Surrogate-model predictions (not calculations):

[ML-r²SCAN] monoclinic ZrMo2O8 [C2/c]: mean longitudinal polar phonon = 69.9 meV
[ML-r²SCAN] orthorhombic Zr3Ga2In3 [Cmcm]: volume = 20.7 Å³/atom
[ML-r²SCAN] PrNi2Ge2 [I4/mmm]: lowest plasmon = 15.5 eV
[ML-r²SCAN] tetragonal YTaCu [I4mm]: interband ε2 (1.25 eV) = 28.7
[ML-r²SCAN] trigonal BaMgBe2(BO3)2F2 [P-3]: mean longitudinal polar phonon = 61.0 meV
[ML-r²SCAN] LaIrIn4 [R-3m]: reflectance (633 nm) = 56.8 %
[ML-r²SCAN] YHfCrOs3Ru [Cmmm]: interband ε2 (1.5 eV) = 39.2
[ML-r2SCAN with spin–orbit coupling] orthorhombic CaZr2O5 [Pbcn]: conduction spin splitting = 0.0 meV
[ML-r2SCAN+rVV10 shifted to the HSE06 gap] triclinic C16H26Cl4N2S8Pt [P-1]: Abbe number = 11.1
[ML-r2SCAN shifted to the HSE06 gap] triclinic Cr3Fe3BP7S6O19 [P1]: refractive index at long wavelengths = 1.88
[ML-r²SCAN] orthorhombic La2CrTeO8 [Cmmm]: highest phonon frequency = 794 cm-1
[ML-r²SCAN] Co4BP3Ir4 [Fdd2]: states at the Fermi level = 0.430 per eV per atom
[ML-r²SCAN] trigonal PrScTeO6 [P-31c]: electron density of states mass = 1.15 m_e
[ML-r²SCAN] tetragonal SrRuAl6 [P4/mmm]: plasmonic quality −ε1/ε2 at 633 nm = 0.26
[ML-r²SCAN] Sr32Nb3N7O17 [R-3]: least unscreened plasma energy over polarisations = 0.72 eV
[ML-r2SCAN+rVV10 and r2SCAN] orthorhombic RuOF2 [Pca21]: strongest infrared line = 687 cm-1